These calculated values have been blurred a little, so none is exact.

Note that the approximate HSE06 hybrid DFT pair binding energy for Si$_{Zr}$[+] + Y$_{Zr}$[0] -> (Si$_{Zr}$-Y$_{Zr}$)[+] (isolated defects minus complex) for Si on Zr's site next to Y on Zr's site in monoclinic ZrO2 (P21/c) (remark: the host may rearrange around Si_Zr–Y_Zr(+1)) is about 0.74 eV.
What does approximate HSE06 hybrid DFT give for the pair binding energy for As$_{Si}$[+] + Ti$_{Si}$[0] -> (As$_{Si}$-Ti$_{Si}$)[+] (isolated defects minus complex) of a Ti dopant on a Si site next to an As dopant on a Si site in 4H-silicon carbide? -0.08 eV.
Method: approximate HSE06 hybrid DFT; property: pair binding energy for E$_{F}$ at the CBM (isolated defects minus complex); structure: a S dopant on an O site next to a Ga dopant on a Zn site in ZnO (zinc oxide); value: about -0.5 eV.
Using approximate PBE0, we find that the pair binding energy for H$_{i}$[−] + H$_{i}$[+] -> (H$_{i}$-H$_{i}$)[0] (isolated defects minus complex) for a H interstitial defect next to a H interstitial defect in ordered Hf$_{0.5}$Zr$_{0.5}$O$_{2}$ (#7, an ordered alloy) is about 0.79 eV.
What does approximate r2SCAN meta-GGA give for the pair binding energy for C$_{O}$[2−] + Ca$_{Zr}$[2−] -> (C$_{O}$-Ca$_{Zr}$)[4−] (isolated defects minus complex) of a Ca dopant on a Zr site next to a C dopant on an O site in monoclinic zirconia (#14)? -1.8 eV.
Note that the approximate HSE06 hybrid DFT pair binding energy for E$_{F}$ at the CBM (isolated defects minus complex) for a Sr dopant on a La site next to a Hf dopant on an Al site in rhombohedral lanthanum aluminate (#167) is about 0.69 eV.
The short answer is that the approximate HSE06 hybrid DFT pair binding energy for Al$_{Si}$[+] + La$_{Zr}$[0] -> (Al$_{Si}$-La$_{Zr}$)[+] (isolated defects minus complex) for Al on Si's site next to La on Zr's site in ZrSiO4 (I41/amd) (remark: the host may rearrange around Al_Si–La_Zr(+1)) is 1.3 eV.
Using approximate HSE06 hybrid DFT, we find that the pair binding energy for As$_{Si}$[+] + V$_{Si}$[3−] -> (As$_{Si}$-V$_{Si}$)[2−] (isolated defects minus complex) for a Si monovacancy next to an As dopant on a Si site in zinc-blende Si$_{0.5}$Ge$_{0.5}$ (#216, an ordered alloy) (remark: As_Si–v_Si(-2) can rearrange into a lower defect) is about 0.8 eV.
When a Hf dopant on an Y site next to an Al dopant on an Y site in cubic yttrium oxide is treated with approximate HSE06 hybrid DFT, the pair binding energy for Al$_{Y}$[0] + Hf$_{Y}$[0] -> (Al$_{Y}$-Hf$_{Y}$)[0] (isolated defects minus complex) is about 0.46 eV.
If approximate r2SCAN meta-GGA is used for In on Cd's site next to P on Te's site in zinc-blende CdTe (F-43m), the resulting pair binding energy for In$_{Cd}$[+] + P$_{Te}$[−] -> (In$_{Cd}$-P$_{Te}$)[0] (isolated defects minus complex) is 0.6 eV.
Approximate r2SCAN meta-GGA | a Ga dopant on a Si site next to a C-on-Si antisite in 4H-silicon carbide | pair binding energy for C$_{Si}$[0] + Ga$_{Si}$[0] -> (C$_{Si}$-Ga$_{Si}$)[0] (isolated defects minus complex) | about 0.79 eV
The value we adopt for the approximate HSE06 hybrid DFT pair binding energy for S$_{As}$[+] + V$_{Ga}$[−] -> (S$_{As}$-V$_{Ga}$)[0] (isolated defects minus complex) of S on As's site next to a vacancy of Ga in zinc-blende GaAs (F-43m) (remark: v_Ga can rearrange into a lower defect) is about 0.9 eV.
For a N dopant on an O site next to a Ge dopant on a Zr site in monoclinic zirconia (#14), the approximate HSE06 hybrid DFT pair binding energy for E$_{F}$ at the CBM (isolated defects minus complex) is about -0.37 eV.
If you need the pair binding energy for Mg$_{Si}$[−] + Mg$_{Si}$[0] -> (Mg$_{Si}$-Mg$_{Si}$)[−] (isolated defects minus complex) for a Mg dopant on a Si site next to a Mg dopant on a Si site in beta-silicon nitride (remark: the host may rearrange around Mg_Si–Mg_Si(-1)), approximate PBE0 gives 1.07 eV.
Approximate HSE06 hybrid DFT predicts the pair binding energy for H$_{i}$[+] + O$_{i}$[+] -> (H$_{i}$-O$_{i}$)[2+] (isolated defects minus complex) for interstitial H next to interstitial O in α-Al2O3 (R-3c) to be about -0.2 eV.
When a H interstitial defect next to a N dopant on an O site in beta-gallium oxide is treated with approximate HSE06 hybrid DFT, the pair binding energy for E$_{F}$ at midgap (isolated defects minus complex) is 1.13 eV.
